Estimates for ideal, clean interfaces

Formula  Method  Remark  Result
La(111) on Mo2N(101) (anti-anatase structure)  ML-estimated r2SCAN+rVV10  this method has passed no lab check, and failed one on pairs that react  reversible work per unit area to separate the interface into two free surfaces 3.45 J m-2
Fm-3m ZrB<sub>12</sub>(100) on I-42m Zr<sub>3</sub>GeO<sub>8</sub>(001)  ML-estimated r2SCAN+rVV10  this method failed a lab check: work of separation  work per unit area to separate the interface into two free surfaces 2.41 J m-2
Pnnm Zr2Se(010) on I41/amd LuVO4(100)  ML-estimated r2SCAN+rVV10  this method failed a lab check: work of separation  work per unit area to separate the interface into two free surfaces 1.93 J m-2
P42/mnm RuO2(110) on R-3m TlSbTe2(0001)  ML-estimated r2SCAN+rVV10  this method failed a lab check: work of separation  work per unit area to separate the interface into two free surfaces 0.58 J m-2